Surrogate-model predictions

{"compound": "Cu2O", "space_group": "Pn-3m", "system": "Fe migration by the interstitial mechanism, cuprite, charge 0", "method": "ML-predicted r2SCAN", "migration barrier [eV]": 0.51}
{"compound": "corundum aluminum(III) oxide", "space_group": "R-3c", "system": "Va_Al-mediated Mn_Al diffusion, -3 charge state", "method": "surrogate r2SCAN", "migration barrier [eV]": 2.51}
{"compound": "aluminium arsenide", "system": "Br diffusing interstitially, -1 charge state", "method": "ML-HSE06", "migration barrier [eV]": 1.13}
{"compound": "gallium(III) antimonide", "system": "vanadium diffusing interstitially, +2 charge state", "method": "ML-predicted r2SCAN", "migration barrier [eV]": 1.23}
{"compound": "cadmium(II) telluride", "system": "Va_Te-mediated S_Te diffusion, -2 charge state", "method": "estimated r2SCAN", "migration barrier [eV]": 1.81}
{"compound": "anatase titanium(IV) oxide", "space_group": "I41/amd", "system": "As diffusing interstitially, +1 charge state", "method": "ML-predicted r2SCAN", "migration barrier [eV]": 1.26}
{"compound": "gallium monophosphide", "system": "Va_P-mediated Br_P diffusion, -1 charge state", "method": "ML-estimated r2SCAN", "migration barrier [eV]": 2.89}
{"compound": "zircon-type hafnium(IV) silicate", "space_group": "I41/amd", "system": "Cd diffusing interstitially, +2 charge state", "method": "ML-estimated r2SCAN", "migration barrier [eV]": 0.16}
{"compound": "tetragonal tin(II) oxide", "space_group": "P4/nmm", "system": "vanadium diffusing interstitially, +4 charge state", "method": "ML-HSE06", "migration barrier [eV]": 1.12}
{"compound": "C", "space_group": "Fd-3m", "system": "Hf migration by the vacancy mechanism, diamond-cubic, on C's site, paired with a vacancy of C, charge 0", "method": "estimated r2SCAN", "migration barrier [eV]": 8.09}
{"compound": "3C-carborundum", "space_group": "F-43m", "system": "Mn diffusing interstitially, +3 charge state", "method": "ML-r2SCAN", "migration barrier [eV]": 2.95}
{"compound": "zinc-blende boron monoarsenide", "space_group": "F-43m", "system": "Hf diffusing interstitially, +2 charge state", "method": "ML-predicted HSE06", "migration barrier [eV]": 2.7}
{"compound": "ordered zinc-blende InGaAs2", "space_group": "P-4m2", "system": "Ti diffusing interstitially, +4 charge state", "method": "ML-HSE06", "migration barrier [eV]": 1.53}
{"compound": "Y2O3", "space_group": "Ia-3", "system": "Sc migration by the interstitial mechanism, bixbyite, charge +1", "method": "estimated r2SCAN", "migration barrier [eV]": 1.69}
{"compound": "bixbyite scandium sesquioxide", "space_group": "Ia-3", "system": "N diffusing interstitially, -1 charge state", "method": "surrogate r2SCAN", "migration barrier [eV]": 1.48}
{"compound": "rhombohedral lithium metatantalate", "space_group": "R3c", "system": "B diffusing interstitially, +1 charge state", "method": "surrogate r2SCAN", "migration barrier [eV]": 1.24}
{"compound": "bulk 2H-tungsten(IV) sulfide", "space_group": "P63/mmc", "system": "As diffusing interstitially, +3 charge state", "method": "ML-r2SCAN", "migration barrier [eV]": 1.29}
{"compound": "elemental silicon", "system": "Va_Si-mediated Li_Si diffusion, neutral", "method": "surrogate r2SCAN", "migration barrier [eV]": 1.5}
{"compound": "magnesium monoxide", "system": "Bi diffusing interstitially, +3 charge state", "method": "surrogate HSE06", "migration barrier [eV]": 1.99}
{"compound": "tetragonal zirconium(IV) oxide", "space_group": "P42/nmc", "system": "Ge diffusing interstitially, neutral", "method": "ML-HSE06", "migration barrier [eV]": 1.19}
{"compound": "bulk 2H-moly disulfide", "space_group": "P63/mmc", "system": "W diffusing interstitially, neutral", "method": "ML-r2SCAN", "migration barrier [eV]": 1.44}
{"compound": "zinc monoxide", "system": "In diffusing interstitially, +3 charge state", "method": "ML-HSE06", "migration barrier [eV]": 1.16}
{"compound": "garnet Y3Al5O12", "space_group": "Ia-3d", "system": "Nb diffusing interstitially, +1 charge state", "method": "surrogate r2SCAN", "migration barrier [eV]": 1.15}
{"compound": "fluorite-type calcium difluoride", "space_group": "Fm-3m", "system": "Va_Ca-mediated Sc_Ca diffusion, -1 charge state", "method": "ML-r2SCAN", "migration barrier [eV]": 2.5}